SrGe₇P₁₂ [R3̄], phosphorus vacancy (VP) by ML-DD-RSH-CAM (remark: further charges may be stable) → transition level ε(-1/0) measured from the VBM 0.63 eV
film of Pm3̄m Ti₃InN(100) on Amm2 BaTiO₃(010) by ML-r2SCAN+rVV10 (remark: this method failed a lab check) → work of separation W_sep 1.84 J/m^2
H₂CuHfO₄ [P2/m] by ML-r2SCAN+U → predicted energy band gap 2.22 eV
Al2Zn21TcAu7 [P4/mmm] by ML-DFT-r2SCAN → predicted energy band gap 0.00 eV
BaCoO₂ [C2] by ML-DFT-HSE06 → optical dielectric constant 4.12
GaSiYOxNy glass (Ga:Si:Y = 47:45:8, O:N = 60:40) by ML-DFT-HSE06 (remark: a learned potential made the glass) → predicted bandgap energy with band tails included 3.75 eV
Ti₃Nb₃CoW [P4̄m2], neutral niobium vacancy (VNb), Nb-rich chemical potentials by ML-DFT-r2SCAN → defect formation enthalpy ΔH_f 2.53 eV
Ti₂H₇AlO₈S(001) surface [P1̄], from the bulk band edges by ML-r2SCAN+rVV10 → ionization potential (IP) 5.97 eV
Ca₄PbO₆ [R3̄c] by ML-DFT-r2SCAN → predicted energy band gap 2.78 eV
weberite-type Gd₃NbO₇ [Cmcm], carbon substitutional on oxygen (CO) by ML-r2SCAN+rVV10 with HSE06 band edges (remark: further charges may be stable) → transition level ε(-1/0) measured from the VBM 2.37 eV
Sc₃Ir on a-Al₂O₃ by ML-DFT-r2SCAN (remark: a learned potential made the glass; this method failed a lab check) → Φ_m,eff 3.42 eV
film of R3̄m Ti₅Al₂C₃(0001) on Pm3̄m Na₃OCl(110), fit 2 by ML-r2SCAN+rVV10 (remark: this method failed a lab check) → work of separation W_sep 0.87 J/m^2
Y₃RhO₆ [Ia3̄] by ML-DFT-HSE06 → formation energy from the elements -2.97 eV per atom
SiBLaOxNy glass (Si:B:La = 41:30:29, O:N = 50:50) by ML-r2SCAN with HSE06's shift (remark: a learned potential made the glass; this method failed a lab check) → predicted optical band gap E_g from the Tauc plot 4.34 eV
Mg3Bi2 [Ibam] by ML-DFT-r2SCAN → predicted energy band gap 0.48 eV
SnRuSe4 [C2/c] by ML-DFT-r2SCAN → conduction-band effective mass 0.74 mₑ
Y₈CrPd₈Bi₇(100) surface [F4̄3m] by ML-DFT-r2SCAN → surface energy per unit area 1.04 J/m^2
interface of Al₀.₉₃₇₅Ga₀.₀₆₂₅As₀.₃₁₂₅P₀.₂₅Sb₀.₄₃₇₅ with AlAs on a (001) Ge substrate by ML-HSE06+SOC (remark: this method failed a lab check) → valence band offset (first layer relative to the second layer) 0.68 eV
Cu2TiYSe4 [I-42m] by ML-DFT-HSE06 → predicted energy band gap 1.31 eV
Ti₁₂ZnCdSe₄ [Imm2] by ML-DFT-r2SCAN → predicted energy band gap 0.00 eV
non-crystalline W₀.₃₈Al₀.₁₇Hf₀.₁₇B₀.₂₈ by ML-DFT-r2SCAN (remark: a learned potential made the glass) → mass density 12.71 g/cm³
film of P3̄m1 MgI₂(0001) on P4₂/mnm ZnF₂(100), fit 3 by ML-r2SCAN+rVV10 (remark: this method failed a lab check) → work of separation W_sep 0.16 J/m^2
AcVO₃ [Pnma], 300 K by ML-r2SCAN+U → k_L (no isotope scattering) 5.4 W/mK
ZnTe₅IrPdS₄ [P1] by ML-r2SCAN+rVV10 → G-modulus 21.3 GPa